About these data: all values are estimated by a machine-learned model of the named method and are neither calculated nor measured. Some random noise has been added.

Surrogate HSE06 puts the association energy (neutral defects, energy released on pairing) for the Ta interstitial adjacent to the O interstitial in zinc-blende aluminum arsenide (F-43m) at 1.9 eV.
Property: Eb for neutral pair from neutral constituents (energy released on pairing); system: Pt on Sc's site next to interstitial Cu in cubic Sc2O3 (Ia-3); surrogate HSE06 value: 1.4 eV.
The surrogate HSE06 result for the pairing energy (neutral pair from neutral constituents, energy cost of separating the pair) of a complex of a substitutional vanadium impurity at the N site and a substitutional Zn impurity at the Si site in orthorhombic Si<sub>2</sub>N<sub>2</sub>O (Cmc2<sub>1</sub>) is 3.6 eV.
Surrogate HSE06 pair binding energy (> 0 is attractive) for neutral defects for substitutional zinc on the silicon site complexed with substitutional chlorine on the oxygen site in sinoite (disilicon dinitride oxide): 6.77 eV.
As for the Nb(Zr)–Ti(i) center in zircon (ZrSiO4), the Eb for neutral pair from neutral constituents (energy cost of separating the pair) with surrogate HSE06 comes out at 1.1 eV.
Turning to the P_Mo substitutional defect as a nearest neighbour of one P atom in place of a host Mo atom in 1L MoTe₂, the surrogate HSE06 pair binding energy (neutral charge states, negative if unbound) amounts to 0.9 eV.
